Machine-learning estimates, not calculations

compound, method, remark, work of separation [J/m2]
Pnma TiSi(001) on P6_3/mmc Hf(10-10), ML-predicted r2SCAN+rVV10, -, 3.58
P6_3/mcm Hf5Ge3(10-10) on Fd-3m ZrW2(100), ML-predicted r2SCAN+rVV10, -, 4.39
Pm-3m ZrIr3(111) on P-3m1 HfSe2(0001), ML-predicted r2SCAN+rVV10, this method failed a lab check: work of separation, 1.36
P63/mmc MoSe2(0001) on P63/mmc Na3P(0001), ML-predicted r2SCAN+rVV10, -, 0.42